crystal & symmetry & system & functional & remark & result \\
\hline
tetragonal Y$_2$Cr$_2$O$_7$ & I4$_1$/a, no. 88 & - & ML-HSE06, on the structure from r2SCAN+U & - & electronic permittivity 5.79 \\
a-(ZrO$_2$)$_{0.589}$(SiO$_2$)$_{0.3}$(Nb$_2$O$_5$)$_{0.111}$ & - & - & ML-r2SCAN+rVV10 & a learned potential made the glass & formation energy -3.27 eV/atom \\
AgNbO$_3$/LaScO$_3$ on a (001) LSAT substrate & - & - & an ML model of a dielectric-dependent hybrid + spin-orbit coupling & this method failed a lab check & electron barrier from the first layer into the second 3.24 eV \\
SrSn5 & P6/mmm & Sn migration by the vacancy mechanism, path: the easiest & ML-r2SCAN on a learned potential's paths & - & migration barrier 0.23 eV \\
rhombohedral PaPuO$_4$ & R-3m, no. 166 & (10-14)-oriented surface, from the bulk band edges & ML-DFT-HSE06 & - & ionization potential 4.81 eV \\
monoclinic HfVMoO$_6$ & Cm, no. 8 & - & ML-DFT-HSE06 & - & estimated band gap 1.46 eV \\
NbC(100)–single-layer HfS$_2$ interface & - & - & ML-r2SCAN+rVV10 & - & unrelaxed work of separation 0.94 J/m² \\
triclinic KFeGe$_3$O$_8$ & P-1, no. 2 & - & ML-r2SCAN+U and HSE06 & - & static dielectric constant 7.5 \\
hexagonal KSnAs & P6$_3$mc, no. 186 & migration of the potassium vacancy, ion charge: 2, path: the easiest & ML-r2SCAN on a learned potential's paths & - & migration barrier 0.45 eV \\
Cs4PPbI3F6 & R-3c & - & ML-DFT-HSE06 & - & estimated band gap 3.33 eV \\
a-Si$_{0.7}$W$_{0.3}$O$_{1.4}$N$_{0.6}$ & - & - & ML-r2SCAN+rVV10 & a learned potential made the glass & Young's modulus 96 GPa \\
cubic Mg$_4$Po$_3$Se & P-43m, no. 215 & - & ML-r2SCAN and r2SCAN+rVV10 & - & static dielectric constant 8.5 \\
amorphous Sb53Se20Te9S18 & - & - & ML-r2SCAN+rVV10 & a learned potential made the glass & Young's modulus 22.9 GPa \\
CaSO3 & Pnma & neutral S vacancy, S-rich & ML-DFT-r2SCAN & - & formation energy 4.37 eV \\
MgGaAsTe & Pca21 & interstitial Mg & ML-r2SCAN+rVV10 with HSE06 band edges & further charges may be stable & transition level above valence band (+1/0) 1.82 eV \\
Li(110) on a LaScO$_3$(010) substrate & - & - & ML-r2SCAN+rVV10 & this method failed a lab check & work of separation 1.99 J/m² \\
SnTe(110) covered by AgGaS$_2$(101) & - & - & ML-r2SCAN+rVV10 with HSE06 band edges & - & valence offset (film less substrate) -1.47 eV \\
Ba3Ta4Zn9Sb2O26 & P3m1 & - & ML-r2SCAN+rVV10 & - & formation energy -2.38 eV per atom \\
Mn(AsF6)2 & P21 & - & ML-r2SCAN+U & - & shear modulus 9.2 GPa \\
orthorhombic Hf$_4$CN & Imma, no. 74 & (105)-oriented surface & ML-DFT-r2SCAN & - & work function 3.72 eV \\
a-Ge$_{35}$Sb$_{23}$S$_{42}$ & - & - & ML-DFT-r2SCAN & a learned potential made the glass & static dielectric constant 21.0 \\
KNbO3/Ba0.5Ca0.5Hf0.5Ti0.5O3 on La0.5Y0.5ScO3(001) & - & - & an ML model of a dielectric-dependent hybrid + spin-orbit coupling & this method failed a lab check & electron barrier from the first layer into the second 1.31 eV \\
BaHf$_x$Ti$_{1-x}$O$_3$ (x = 0.25)/LaLuO$_3$ on a (001) SrZr$_{0.5}$Sn$_{0.5}$O$_3$ substrate & - & - & an ML model of a dielectric-dependent hybrid + spin-orbit coupling & this method failed a lab check & hole barrier from the first layer into the second -0.26 eV \\
Y$_3$Ge$_5$(011) deposited on MgO(100) & - & - & ML-r2SCAN+rVV10 with HSE06 band edges & this method failed a lab check & electron barrier 3.14 eV \\
orthorhombic WTi$_2$O$_6$ & Pbcn, no. 60 & - & ML-r2SCAN+U & - & bulk modulus 222 GPa \\
orthorhombic gadolinium borate & Pnma, no. 62 & - & ML-HSE06, on the structure from r2SCAN & - & electronic permittivity in HSE06 3.36 \\
triclinic C$_{18}$H$_{14}$ClAs & P-1, no. 2 & - & ML-r2SCAN+rVV10 & - & hole mass 9.5 m_e \\
hexagonal Sr$_3$Bi$_2$Al$_2$O$_3$ & P6$_3$, no. 173 & (11-21)-oriented surface, from the bulk band edges & ML-DFT-HSE06 & - & ionization potential 4.13 eV \\
orthorhombic BiSr$_2$O$_5$ & Pbam, no. 55 & Vac$_{\mathrm{O}}$[0], oxygen chemical potential at its upper limit & ML-DFT-r2SCAN & - & formation energy 0.32 eV \\
tetragonal Sc$_2$Rh$_4$ZnAl & P4/mmm, no. 123 & - & ML-DFT-r2SCAN & - & shear modulus 81 GPa \\
Ca3Al2P4 & Pnma & (001) surface, from the bulk band edges & ML-DFT-HSE06 & - & ionization potential 4.24 eV \\
a-ZrO$_2$–LuHf interface & - & - & ML-DFT-r2SCAN & a learned potential made the glass; this method failed a lab check & effective work function 3.60 eV \\